Predictions of a model fitted to DFT for possibly hypothetical materials (not first-principles results).

Within ML-r2SCAN, Si3ZnTa2 (P4/mmm) is found to have an incompressibility of 171 GPa.